Machine-learning estimates, not calculations

titanium(0001) (P63/mmc) grown on KErS2(0001) (R-3m) by surrogate r²SCAN+rVV10 (remark: this method failed a lab check: work of separation) -> W_sep 0.4 J/m^2
LaGa2(0001) (P6/mmm) grown on aluminum antimonide (111)A (F-43m) by surrogate r²SCAN+rVV10 (remark: this method failed a lab check: work of separation) -> W_sep 2.19 J/m^2
titanium disilicide (001) (Fddd) grown on Ba3P2O8(0001) (R-3m) by surrogate r²SCAN+rVV10 (remark: this method failed a lab check: work of separation) -> W_sep 0.5 J/m^2
indium monoselenide (0001) (R3m) grown on boron subarsenide (0001) (R-3m) by surrogate r²SCAN+rVV10 -> W_sep 1.15 J/m^2